compound & symmetry & system & functional & remark & result \\
\hline
V$_2$SiTe$_4$ & P-1, triclinic & - & ML-r²SCAN+rVV10 & - & stiffness matrix element C$_{33}$ 71 GPa \\
SrGe(BO3)2 & R-3 & - & ML-r²SCAN shifted to the HSE06 gap & - & ordinary-ray index of refraction at a wavelength of 589 nm 1.75 \\
ZnAuZr$_2$ & P4/mmm, tetragonal & - & ML-r²SCAN & probably metallic, and in good metals electrons carry most of the heat & amorphous limit of the lattice thermal conductivity 0.612 W m-1 K-1 \\
Pt$_2$PbSe$_3$ & P4$_1$2$_1$2, tetragonal & - & ML-r²SCAN & - & k²_max (thickness-shear mode) 0.0 % \\
interface of In$_{0.5625}$Ga$_{0.4375}$P$_{0.9375}$Sb$_{0.0625}$ with InGaAs (12.5% In), pseudomorphic on Ge(110) & - & - & ML-HSE06 + spin-orbit coupling & - & predicted band gap of In$_{0.5625}$Ga$_{0.4375}$P$_{0.9375}$Sb$_{0.0625}$ 1.57 eV \\
Cd$_3$Ge$_2$As$_4$P$_2$ & I-4, tetragonal & - & ML-r²SCAN+rVV10 and r²SCAN & - & k²_max (thickness-shear mode) 0.3 % \\
InPtCoSc & F-43m, cubic & - & ML-r²SCAN & - & spin polarization at E$_F$ 17 % \\
RaCaH$_2$P$_2$O$_8$ & P2$_1$/c, monoclinic & - & ML-r²SCAN & - & predicted volume deformation potential of the minimum direct band gap -5.66 eV \\
huntite-type YbAl$_3$B$_4$O$_{12}$ & - & - & ML-r²SCAN shifted to the HSE06 gap & - & refractive index extrapolated to infinite wavelength 1.67 \\
Gd$_3$BiO$_3$S$_3$ & P-1, triclinic & - & ML-r²SCAN and PBEsol & - & refractive index n 2.79 \\
Sc$_7$YCaRa$_7$S$_{16}$ & F-43m, cubic & - & ML-r²SCAN & - & mean sound velocity v$_m$ 2.91 km/s \\
Pt$_3$PdAs$_2$ & Pmc2$_1$, orthorhombic & - & ML-r²SCAN & - & imaginary part of the dielectric constant due to interband transitions at 2 eV 22.3 \\
IrOBr$_2$ & Immm, orthorhombic & - & ML-r²SCAN+rVV10 & - & valence-band density-of-states effective mass 2.60 m_0 \\
BaF$_4$O$_4$ & I4/mcm, tetragonal & at 300 K & ML-r²SCAN & - & constant-volume heat capacity 2.17 MJ/(m³ K) \\
Zn$_2$Li$_3$SbO$_6$ & C2/m, monoclinic & O-site N, in the growth that favours it most & ML-r²SCAN with HSE06 band edges & further charges may be stable & defect formation energy at the valence band maximum (q = 0) 3.19 eV \\
amorphous silicon aluminum zirconium boron oxynitride (Si$_{0.57}$Al$_{0.26}$Zr$_{0.11}$B$_{0.06}$O$_{0.901}$N$_{0.626}$) & - & - & ML-r²SCAN with HSE06's shift & a learned potential made the glass; this method failed a lab check & refractive index at 633 nm 1.848 \\
film of TiH$_2$ on ZnO(0001) & - & - & ML-r²SCAN with HSE06 band edges & this method failed a lab check & Schottky barrier height for holes 3.18 eV \\
BiK$_2$F$_5$ & Pnma, orthorhombic & - & ML-r²SCAN & - & cohesive energy with SOC 3.73 eV per atom \\
C$_4$H$_8$MnO$_5$ & C2/c, monoclinic & - & ML-r²SCAN+U+rVV10 & - & energy offset ΔE to the next same-spin valence band 0.008 eV \\
PtBa$_3$Sc$_3$Ge$_2$ & P-62m, hexagonal & - & ML-r²SCAN & - & elastic anisotropy index Aᵁ 0.62 \\
Cu$_4$V$_3$O$_{13}$F$_3$ & P2/m, monoclinic & - & ML-HSE & - & refractive index n 2.57 \\
LiGaO$_2$(010)/RuAl(110) interface & - & - & ML-r²SCAN+rVV10 & - & film–substrate separation 1.77 Å \\
Ga$_4$As$_3$P & P-43m, cubic & - & ML-r²SCAN+rVV10 & - & phonon contribution to the Helmholtz free energy (T = 100 K) 33.7 meV per atom \\
BaSnO3 & Pm-3m & Pr on Ba's site & ML-HSE & further charges may be stable; 4f levels left out & donor level (+/0) below E$_c$ 0.00 eV \\